Formula; Space group; Theory; E_f [eV atom⁻¹]
MnAs₂O₆; C2/m; ML-r2SCAN+U; -1.63